Estimated by a model fitted to DFT

We ran ML-estimated r²SCAN+rVV10 on cubic ZnS(111)A grown on rhombohedral SbI3(0001) and found that its separation work is 0.29 J/m^2.

When hexagonal ThIr5(0001) grown on cubic Nb(110) is calculated with ML-estimated r²SCAN+rVV10, the separation work is 6.1 J/m^2.

When P4/mmm CoPt(101) on Fm-3m Cu(111) is calculated with ML-estimated r²SCAN+rVV10, the separation work is 3.57 J/m^2.

When the NbN(001) (rock salt structure)–Sr(111) interface is calculated with ML-estimated r²SCAN+rVV10 (remark: this method has passed no lab check, and failed one on pairs that react), the ideal work of separation (W_sep) is 1.19 J/m^2.

When rhombohedral InF3(0001) grown on cubic CeO2(111) is calculated with ML-estimated r²SCAN+rVV10, the separation work is 0.79 J/m^2.

When cubic FeRh(100) grown on cubic NbRuSb(110) is calculated with ML-estimated r²SCAN+rVV10 (remark: this method failed a lab check: work of separation), the separation work is 3.2 J/m^2.

We ran ML-estimated r²SCAN+rVV10 on tetragonal Ni2B(101) grown on tetragonal Mn2Au(110) and found that its separation work is 3.28 J/m^2.

We ran ML-estimated r²SCAN+rVV10 on cubic Co2FeAl(100) grown on tetragonal MoO2(100) and found that its separation work is 1.96 J/m^2.

When cubic CdF2(111) grown on orthorhombic SrV2O6(001) is calculated with ML-estimated r²SCAN+rVV10, the separation work is 0.65 J/m^2.

When cubic Bi2Ru2O7(111) grown on cubic Mo3Ga(111) is calculated with ML-estimated r²SCAN+rVV10, the separation work is 3.37 J/m^2.

We ran ML-estimated r²SCAN+rVV10 on tetragonal MoSi2(110) grown on cubic Ta(111) and found that its separation work is 4.46 J/m^2.

We ran ML-estimated r²SCAN+rVV10 on R-3m Al4C3(0001) on P-3m1 HfSe2(0001) and found that its separation work is 0.41 J/m^2.

When cubic NbIr3(100) grown on tetragonal FePd(101) is calculated with ML-estimated r²SCAN+rVV10, the separation work is 4.46 J/m^2.

We ran ML-estimated r²SCAN+rVV10 on cubic Na2S(111) grown on trigonal ThCu2P2(0001) and found that its separation work is 0.49 J/m^2.

When tetragonal Cu2ZnSnSe4(100) grown on cubic NiO(100) is calculated with ML-estimated r²SCAN+rVV10, the separation work is 0.63 J/m^2.

We ran ML-estimated r²SCAN+rVV10 on P63/mmc ScTe(10-10) on Fm-3m Fe3Si(111) and found that its separation work is 1.54 J/m^2.